Compound  Method  Remark  Result
AuIn$_2$(111)/1L-MoSe$_2$ junction  ML-r2SCAN+rVV10 with HSE06 band edges  this method failed a lab check  Schottky barrier to the conduction band 0.61 eV
gallium arsenide/silicon heterojunction grown on Si$_{0.0625}$Ge$_{0.9375}$(001)  ML-HSE06 with spin–orbit coupling  this method failed a lab check  valence band lineup (GaAs measured from Si) 0.09 eV